Machine-learning estimates, not calculations

Q: What does estimated HSE06 give for a complex of As at a Si site and substitutional Pt on the C sublattice in 4H-SiC (remark: shallow levels aren't counted)?
A: The +1/0 transition level relative to the CBM (downward) is 1.45 eV.

Task: estimate the ML-predicted HSE06 result for a nearest-neighbor pair of a F_i interstitial and a carbon interstitial in monoclinic HfO2 (remark: shallow levels aren't counted).
Answer: transition level for +1/0 relative to the VBM 3.25 eV

Q: What does ML-HSE06 hybrid DFT give for a complex of a Cu interstitial and a vanadium interstitial in Si (remark: shallow levels aren't counted)?
A: The transition level above valence band (+1/0) is 0.69 eV.

Q: What does estimated HSE06 give for the F_C-C_i complex in diamond (remark: shallow levels aren't counted)?
A: The (+2/+1) level measured from the valence band maximum is 0.07 eV.

Q: What does ML-estimated HSE06 give for a complex of the F_i defect and Co at an interstitial site at nearest-neighbour separation in monoclinic ZrO2?
A: The neutral-state association energy is 3.17 eV.

Task: estimate the ML-HSE06 result for the As_Zr-Ta_Zr complex in HfZrO4 [Pc] (an ordered alloy).
Answer: complex binding energy, As_Zr(-3) + Ta_Zr(0) → As_Zr–Ta_Zr(-3) 0.32 eV

Task: estimate the estimated HSE06 result for the Be_Ga-Cu_i pair in wurtzite GaN [P63mc].
Answer: fixed-charge binding energy for Be_Ga(-1) + Cu_i(+2) → Be_Ga–Cu_i(+1) 2.07 eV

Task: estimate the estimated HSE06 result for the Cu_In-V_O pair in bixbyite In2O3 [Ia-3] (remark: shallow levels aren't counted).
Answer: transition level below conduction band (+2/+1) 2.1 eV

Task: estimate the ML-HSE06 result for a complex of Mn substituting for Al and the Ge_Al substitutional defect at nearest-neighbour separation in wurtzite AlN (remark: shallow levels aren't counted).
Answer: +2/+1 ionization level above the VBM 0.8 eV

Task: estimate the ML-predicted HSE06 result for S on interstitial sites [0] in Y2O3 (bixbyite).
Answer: diffusion barrier 1.35 eV

Task: estimate the ML-predicted HSE06 result for a Ta atom occupying an Al site beside a Hf atom occupying an Al site in α-Al2O3.
Answer: binding energy (positive if they attract) (between neutral defects) 1.67 eV

Q: What does estimated HSE06 give for the V_N-Cl_i pair in hexagonal BN (remark: shallow levels aren't counted)?
A: The -1/-2 ionization level above the VBM is 5.32 eV.